Machine-learning estimates, not calculations

According to ML-predicted r2SCAN+rVV10, Cu(111) on top of orthorhombic perovskite-type LaGaO3(010) (remark: this method failed a lab check: a work of adhesion's change between two substrates) has a work of interfacial separation per unit area of 1.96 J m-2.

At the ML-predicted r2SCAN+rVV10 level, R-3 Pd20Te7(01-12) on Fm-3m BaO(100) (remark: this method failed a lab check: work of separation) shows an interface separation energy of 0.93 J m-2.

At the ML-predicted r2SCAN+rVV10 level, Cmcm TiSi2(021) on R-3m Ca2PI(0001) (remark: this method failed a lab check: work of separation) shows an interface separation energy of 0.23 J m-2.

At the ML-predicted r2SCAN+rVV10 level, tetragonal Na2HgO2(001) grown on TiSi2-type RuAl2(111) shows an interface separation energy of 1.6 J m-2.